Properties predicted by machine learning for materials that may not exist.

ML-r2SCAN meta-GGA run on HfTiO4 (space group P-1) finished: optical dielectric constant calculated with r2SCAN = 5.22
ML-r2SCAN meta-GGA run on Ta3AsO10 (space group Immm) finished: optical permittivity ε_opt = 4.87
ML-r2SCAN meta-GGA run on Ba2Mn6O26Sn3Te3 (space group P321) finished: optical dielectric constant calculated with r2SCAN = 4.11
ML-HSE06 hybrid DFT run on Sm2Mo2S7 (space group P6322) finished: optical permittivity ε_opt = 9.3
ML-HSE06 hybrid DFT run on Cs2MoO6Zr (space group Fm-3m) finished: optical permittivity ε_opt = 5.30
ML-r2SCAN meta-GGA run on NaSr2NdTi4O12 (space group P-42m) finished: optical dielectric constant calculated with r2SCAN = 5.59
ML-HSE06 hybrid DFT run on Hg2MnO12SbSe4 (space group C2/c) finished: optical permittivity ε_opt = 3.75
ML-r2SCAN and HSE06 run on ClCsO4 (space group P4/ncc) finished: optical permittivity ε_opt = 2.22
ML-r2SCAN meta-GGA run on H3NaO4Ti (space group R-3) finished: optical permittivity ε_opt = 2.89
ML-r2SCANh run on BaO11Si5 (space group Ia-3d) finished: optical permittivity ε_opt = 2.65
ML-HSEsol run on NaMgAlSe3 (space group Pnma) finished: optical permittivity ε_opt = 4.53
ML-HSE06 hybrid DFT run on F16In3O10Sc9 (space group I-4) finished: optical permittivity ε_opt = 3.31
ML-PBEsol, on the structure from r2SCAN+rVV10 run on Bi2Se3Te3TmY (space group P-1) finished: optical permittivity ε_opt = 12.8
ML-HSE06, on the structure from HSEsol run on CsF5LaRb (space group Cmcm) finished: ε∞ (HSE06) = 2.09
ML-r2SCAN meta-GGA run on AgMnO5Sb (space group C2/c) finished: optical permittivity ε_opt = 6.48
ML-r2SCAN meta-GGA run on Ba2MoO5 (space group P1) finished: optical permittivity ε_opt = 3.48
ML-HSE06 hybrid DFT run on Cs2HgS4Sn (space group P21/c) finished: optical permittivity ε_opt = 4.10
ML-r2SCAN meta-GGA run on As6Ba5Si2 (space group P63/mcm) finished: optical dielectric constant calculated with r2SCAN = 8.4
ML-HSE06 hybrid DFT run on C6H13Cl2NO5 (space group P21) finished: optical permittivity ε_opt = 2.41
ML-HSE06 hybrid DFT run on BaPd7S13Sc3 (space group P21/m) finished: optical permittivity ε_opt = 10.1
ML-r2SCAN meta-GGA run on Ca2MoO6Sr (space group R-3) finished: optical dielectric constant calculated with r2SCAN = 4.12
ML-r2SCAN meta-GGA run on F6IrSr (space group R-3) finished: optical dielectric constant calculated with r2SCAN = 2.49
ML-HSE06 hybrid DFT run on H9N2O8P2Sc (space group Fdd2) finished: optical permittivity ε_opt = 2.52
ML-HSE06 hybrid DFT run on GaLiO2 (space group R-3m) finished: optical permittivity ε_opt = 3.35